MoZn₃Zr₄ in Im3̄m, pair of Mo_Zn and Zn_Mo antisite defects, charge: 0 by ML-r²SCAN -> energy to exchange two nearby atoms 0.84 eV
Ru₅ZnZr₆ in Immm, pair of Ru_Zr and Zr_Ru antisite defects, charge: 0 by ML-r²SCAN -> energy to exchange two nearby atoms 2.75 eV
CaO₄W in I4₁/a, pair of W_Ca and Ca_W antisite defects, charge: 0 by ML-r²SCAN -> energy to exchange two nearby atoms 6.72 eV
Hf5MnVFe5 in P4/mmm, Fe and Mn on each other's sites, charge: 0 by ML-r²SCAN -> energy to exchange two nearby atoms -0.17 eV
VAg in Pm-3m, Ag and V on each other's sites, charge: 0 by ML-r²SCAN -> energy to exchange two nearby atoms 0.62 eV
HgBSe in R-3m, Se and B on each other's sites, charge: 0 by ML-r2SCAN+rVV10 -> energy to exchange two nearby atoms 4.79 eV
GaN₂Sc in I4̄2d, pair of Ga_Sc and Sc_Ga antisite defects, charge: 0 by ML-r²SCAN -> energy to exchange two nearby atoms -0.10 eV
BGeTaTe₆ in P4₂nm, pair of B_Ta and Ta_B antisite defects, charge: 0 by ML-r²SCAN -> energy to exchange two nearby atoms 2.32 eV
BTb in R3̄m, pair of B_Tb and Tb_B antisite defects, charge: 0 by ML-r²SCAN -> energy to exchange two nearby atoms 7.23 eV
AsSbSiZn in I2₁2₁2₁, pair of Zn_Si and Si_Zn antisite defects, charge: 0 by ML-r²SCAN -> energy to exchange two nearby atoms 0.66 eV
Cs₂Se₄Te in I4/m, pair of Cs_Te and Te_Cs antisite defects, charge: 0 by ML-r2SCAN+rVV10 -> energy to exchange two nearby atoms 2.00 eV
O₈SrZn₇ in P3m1, pair of Sr_Zn and Zn_Sr antisite defects, charge: 0 by ML-r²SCAN -> energy to exchange two nearby atoms 0.43 eV
O₆SnSrTe in P312, pair of Te_Sn and Sn_Te antisite defects, charge: 0 by ML-r2SCAN+U -> energy to exchange two nearby atoms 1.61 eV
SSnZr₂ in P6₃/mmc, pair of Sn_S and S_Sn antisite defects, charge: 0 by ML-r²SCAN -> energy to exchange two nearby atoms 2.09 eV
La4Bi2PTe in P2/m, P and Bi on each other's sites, charge: 0 by ML-r2SCAN+rVV10 -> energy to exchange two nearby atoms -0.05 eV
BBeN₄PZn in I4̄, pair of P_Zn and Zn_P antisite defects, charge: 0 by ML-r²SCAN -> energy to exchange two nearby atoms 3.81 eV
FLaO in P4/nmm, pair of F_O and O_F antisite defects, charge: 0 by ML-r²SCAN -> energy to exchange two nearby atoms 0.47 eV
PuS in P4/nmm, S and Pu on each other's sites, charge: 0 by ML-r²SCAN -> energy to exchange two nearby atoms 7.21 eV
IrNi₂V in I4/mmm, V–Ir exchange defect, charge: 0 by ML-r²SCAN -> energy to exchange two nearby atoms 0.76 eV
AlCa₂GaPt₂ in Cmcm, pair of Ga_Ca and Ca_Ga antisite defects, charge: 0 by ML-r²SCAN -> energy to exchange two nearby atoms 1.91 eV
GeO₁₆Ti₇ in Pc, pair of Ti_Ge and Ge_Ti antisite defects, charge: 0 by ML-r²SCAN -> energy to exchange two nearby atoms -0.30 eV
Pd2ScAl in Fm-3m, Al and Pd on each other's sites, charge: 0 by ML-r²SCAN -> energy to exchange two nearby atoms 1.39 eV
NiSe₄V₂ in C2/m, Ni–V exchange defect, charge: 0 by ML-r²SCAN -> energy to exchange two nearby atoms 0.42 eV
Ag₁₆Nb in Cmcm, pair of Nb_Ag and Ag_Nb antisite defects, charge: 0 by ML-r²SCAN -> energy to exchange two nearby atoms 1.17 eV
Au₃Ho₃Pb₄ in I4̄3d, pair of Au_Pb and Pb_Au antisite defects, charge: 0 by ML-r²SCAN -> energy to exchange two nearby atoms 1.31 eV
GaTi in P4/nmm, pair of Ga_Ti and Ti_Ga antisite defects, charge: 0 by ML-r²SCAN -> energy to exchange two nearby atoms 2.06 eV
Ag₈Ru₉Zn₇ in Fm3̄m, pair of Ru_Zn and Zn_Ru antisite defects, charge: 0 by ML-r²SCAN -> energy to exchange two nearby atoms 0.09 eV
Ba₆BeS₁₀ in P1, pair of Be_S and S_Be antisite defects, charge: 0 by ML-r2SCAN+rVV10 -> energy to exchange two nearby atoms 3.48 eV
Ba₂CuNiP₂ in P6̄m2, pair of Cu_Ni and Ni_Cu antisite defects, charge: 0 by ML-r²SCAN -> energy to exchange two nearby atoms -0.08 eV
AuRu₃Si₆ in R3̄m, pair of Au_Si and Si_Au antisite defects, charge: 0 by ML-r²SCAN -> energy to exchange two nearby atoms 1.25 eV
La3PtIn3Sn2 in P-62m, In and Sn on each other's sites, charge: 0 by ML-r²SCAN -> energy to exchange two nearby atoms 0.30 eV
Ag6SnWS8 in F-43m, Ag and Sn on each other's sites, charge: 0 by ML-r²SCAN -> energy to exchange two nearby atoms 2.15 eV